At the ML-r2SCAN level, a (3-11) slab of Ca₆Ta₇N₁₄ in P-1 shows a work function of 2.08 eV.
At the ML-r2SCAN level, amorphous Co69B19Ti12 (remark: a learned potential made the glass) shows a density ρ of 7.78 g/cc.
At the ML-r2SCAN level, Sc₂In₈Ga in P-3m1 shows a plasma frequency ωp of 5.05 eV.
According to ML-r2SCAN, Rh5PdCo6 in Immm has a plasma frequency ωp of 5.46 eV.
According to ML-r2SCAN, the (110) surface of HfMgNb4Ga8 in Imm2 has an E_surf of 1.67 J/m2.
According to ML-r2SCAN+rVV10 with HSE06 band edges, tetragonal Ga₂AsP(100) [zincblende (110)] contacted by D03 LaMg₃(110) (remark: this method failed a lab check) has an electron injection barrier of 0.90 eV.
According to ML-r2SCAN, the (012) surface of YPdP in Pnma has an E_surf of 1.31 J/m2.
At the ML-r2SCAN level, a neutral V_N center in Y₄Tc₂Sb₂N in Imm2 (N-rich) shows a defect formation energy of 3.33 eV.
According to ML-r2SCAN, a dilute solid solution of molybdenum in bcc tungsten has a solution energy relative to the elemental solute of -0.11 eV.
According to ML-r2SCAN, ScIn₃O₃ in Immm has a modulus of elasticity in shear of 22.3 GPa.
At the ML-r2SCAN level, amorphous Si₀.₅₆Ca₀.₃₉Mg₀.₀₅O₁.₅₆ (remark: a learned potential made the glass) shows a static dielectric constant ε0 of 7.9.
At the ML-r2SCAN+rVV10 level, Sc3CuS in Pnma shows a plasma frequency ωp of 1.89 eV.
According to ML-r2SCAN+rVV10 with HSE06 band edges, rhombohedral magnesium titanate (0001) contacted by full-Heusler Co₂FeAl(111) (remark: this method failed a lab check) has an electron injection barrier of 0.82 eV.
At the ML model of a dielectric-dependent hybrid+SOC level, the potassium tantalate/K₀.₅Ag₀.₅NbO₃ heterojunction, pseudomorphic on BaSn₀.₅Ge₀.₅O₃(001) (remark: this method failed a lab check) shows a conduction band offset of K₀.₅Ag₀.₅NbO₃ with respect to KTaO₃ of -0.59 eV.
According to ML-r2SCAN+rVV10, amorphous titanium lanthanum oxynitride (Ti₀.₇₇La₀.₂₃O₁.₅₄N₀.₂₃) (remark: a learned potential made the glass) has an E_form of -3.23 eV per atom.
At the ML-r2SCAN level, a neutral V_S center in InAsS₄ in I-4 (S-rich) shows a defect formation energy of 0.94 eV.
According to ML-r2SCAN, amorphous Y62Sb38 oxynitride with 9% N (remark: a learned potential made the glass) has an E_form of -2.73 eV per atom.
At the ML-r2SCAN with HSE06 band edges level, YS on O-terminated diamond(001) (remark: this method failed a lab check) shows an electron injection barrier of 4.05 eV.
According to ML-r2SCAN, La₃Mn₂Ge₂N₃ in P2/c has a modulus of elasticity in shear of 55 GPa.
At the ML-r2SCAN+rVV10 level, β-MoTe₂(001) on a cubic nickel monoaluminide (110) substrate (remark: this method failed a lab check) shows a work per unit area to separate the interface into two free surfaces of 0.86 J/m2.
At the ML-r2SCAN with HSE06 band edges level, AuGa on Ga2AsSb(001) (remark: this method failed a lab check) shows an electron injection barrier of 0.24 eV.
At the ML model of the study of adsorption in HSE06 (starting from r2SCAN's structures) level, a (102) slab of MoIr₃ in Pmmn shows an adsorption energy E_ads of OH calculated with the HSE06 hybrid functional of -0.56 eV.
At the ML-r2SCAN level, Cu₂Si₃Ni₂O₈ in I4₁/amd shows a B0 of 113 GPa.
According to ML-HSE06+SOC, the ZnS₀.₁₂₅Se₀.₈₇₅/Al₀.₈₇₅Ga₀.₁₂₅As heterojunction, pseudomorphic on GaAs(001) (remark: this method failed a lab check) has a conduction band offset of Al₀.₈₇₅Ga₀.₁₂₅As with respect to ZnS₀.₁₂₅Se₀.₈₇₅ of 0.19 eV.
According to ML-r2SCAN, amorphous Ge43Zn30Ta27 oxide (remark: a learned potential made the glass) has a static dielectric constant ε0 of 11.6.
According to ML-r2SCAN, amorphous La₀.₃₈Al₀.₃₈Ge₀.₂₄O₁.₆₂ (remark: a learned potential made the glass) has an E_form of -3.11 eV per atom.
At the ML-r2SCAN+rVV10 level, cubic calcium(110) on a rhombohedral barium titanate (11-20) substrate (remark: this method failed a lab check) shows a work per unit area to separate the interface into two free surfaces of 2.02 J/m2.
According to ML-r2SCAN+rVV10 with HSE06 band edges, Fm-3m Ag(111) on Pn-3m Ag2O(110) (remark: this method failed a lab check) has an electron injection barrier of 0.25 eV.
According to ML-r2SCAN, ZrGa₂ on a Cd₂SeTe(110) substrate has an interfacial energy σ of 0.70 J/m2.
According to ML-HSE06, InGa₂Se₃S in Cc has a high-frequency dielectric constant of 6.37.
At the ML-r2SCAN level, Sc₃O₄I in P2/c (remark: without LO-TO splitting) shows an ω_max(Γ) of 663 cm^-1.
At the ML-r2SCAN level, CoHf₆S₄ in R-3m shows a modulus of elasticity in shear of 70 GPa.